To the reader: each result here is what a machine-learned model estimates the named functional would give, not a calculation or measurement. Some random noise has been added.

What does ML-r2SCAN give for the segregation energy per atom (most stable interface position minus a position inside the semiconductor) of Te substituting for Si at the GdSi/Si(110) interface (remark: an idealized interface)? -3.8 eV.
The ML-r2SCAN prediction for the dopant segregation energy of a single In atom replacing Si where Cd (hcp) meets Si(111) (remark: an idealized interface) is -0.88 eV.
Evaluating the interface segregation energy (referenced to the dopant inside the semiconductor, negative if the best interface site attracts it) for interstitial Cu at the interface that SiGe(001) forms with VPd3 (relaxed from COD 2311010) (remark: an idealized interface) with ML-r2SCAN gives -1.7 eV.
For an interface between Cr (bcc) and SiGe(001) containing an interstitial O atom (remark: an idealized interface), the dopant segregation energy at the ML-r2SCAN level of theory is -0.79 eV.
As for a single Fe interstitial sitting between the LaCu2 (relaxed from COD 1524225) film and the Si(001) surface (remark: an idealized interface), the segregation energy per atom (most stable interface position minus a position inside the semiconductor) with ML-r2SCAN comes out at about -1.8 eV.
Question: For the ScRh3 (relaxed from COD 2310176)/Si(001) interface with interstitial F (remark: an idealized interface), what is the energy of segregation (dopant at the optimal interface site minus dopant in the semiconductor) in ML-r2SCAN? Answer: -1.2 eV.
Estimated segregation energy (dopant energy at the best interface site minus that inside the semiconductor) for an interstitial Li atom at the buried interface of ScNi2Ga (relaxed from COD 1523490)-covered Si(110) (remark: an idealized interface) (ML-r2SCAN): -0.8 eV.
